# Estimates from a network trained on simulations (not simulated directly)

amorphous Y58Sc24Ti18 oxynitride with 35% N | an ML model of a learned potential | ρ 4.6 g/cm³
amorphous titanium silicon yttrium oxide (Si/(Ti+Si+Y) = 0.16, Y/(Ti+Si+Y) = 0.14) | an ML model of a learned potential | ρ 4.1 g/cm³
amorphous Se63Al37 oxynitride with 18% N | an ML model of a learned potential | ρ 3.6 g/cm³
amorphous silicon magnesium oxide (Mg/(Si+Mg) = 0.27) | an ML model of a learned potential | ρ 2.4 g/cm³
a-Si-Se-As (32 at.% Se and 10 at.% As, balance Si) | an ML model of a learned potential | ρ 3.3 g/cm³
a-Se-Ge-As (39 at.% Ge and 20 at.% As, balance Se) | an ML model of a learned potential | ρ 4.6 g/cm³
amorphous Si66Sc34 oxide | an ML model of a learned potential | ρ 2.6 g/cm³
a-Te-Ge-Se (22 at.% Ge and 9 at.% Se, balance Te) | an ML model of a learned potential | ρ 5.2 g/cm³
a-Se-S-Si-Sb (25 at.% S, 19 at.% Si and 8 at.% Sb, balance Se) | an ML model of a learned potential | ρ 3.2 g/cm³
amorphous silicon strontium magnesium oxide (Sr/(Si+Sr+Mg) = 0.26, Mg/(Si+Sr+Mg) = 0.12) | an ML model of a learned potential | ρ 3.0 g/cm³
a-TaSiScON (14.3 at.% Ta, 12.2 at.% Si, 9.3 at.% Sc, 44.3 at.% O and 19.9 at.% N) | an ML model of a learned potential | ρ 5.4 g/cm³
amorphous Si63Ti24Ta13 oxynitride with 14% N | an ML model of a learned potential | ρ 3.3 g/cm³